These calculated values have been blurred a little, so none is exact.

With approximate DFT-r2SCAN, the transition level ε(-2/-1) measured from the VBM for the (Si_Al + V_Al) complex in zinc-blende AlAs (remark: Si_Al–v_Al can rearrange into a lower defect) is about 0.85 eV.
The approximate DFT-HSE06 data give the transition level ε(+3/+4) measured from the VBM for the (Fe_Ti + V_O) complex in tetragonal SrTiO3 (I4/mcm, No. 140) (remark: sensitive to the host's soft mode; the perfect host can distort, which the reference lacks) as 0.29 eV.
For a system consisting of the (C_O + Sr_Zr) complex in monoclinic ZrO2, the approximate DFT-HSE06 transition level ε(-1/0) measured from the VBM is about 3.2 eV.
In the case of As on Si's site next to Mg on Si's site in α-quartz SiO2 (P3221) (remark: the host may rearrange around As_Si–Mg_Si(+1)), the transition level ε(0/+1) measured from the VBM from approximate PBE0 is 1.9 eV.
For a system consisting of F on O's site next to Ti on Hf's site in HfSiO4 (I41/amd), the approximate DFT-r2SCAN transition level ε(-3/-1) measured from the VBM is about 5.36 eV.
The approximate DFT-r2SCAN value of the transition level ε(-2/0) measured from the VBM for the (As_Si + B_Si) complex in α-quartz SiO2 (remark: the host may rearrange around As_Si–B_Si(-2)) is about 4.15 eV.
The entry for Li on Al's site next to Ti on Al's site in wurtzite AlN (P63mc) records the approximate DFT-HSE06 transition level ε(0/+1) measured from the VBM as about 0.6 eV.
This section concerns the (Cu_Ga + In_Ga) complex in cubic GaAs, whose transition level ε(-2/-1) measured from the VBM in approximate DFT-r2SCAN is 0.42 eV.
Going by approximate DFT-r2SCAN, the transition level ε(+2/+3) measured from the VBM for the (N_O + V_O) complex in rhombohedral LaAlO3 should be about -0.02 eV.
